tellurium monoxide (TeO) (P1, no. 1) / ML-r2SCAN and r2SCAN+rVV10 / static dielectric constant 22.3
Ag<sub>3</sub>SbS<sub>4</sub> (I-42m, no. 121) / ML-r²SCAN / formation energy -0.17 eV per atom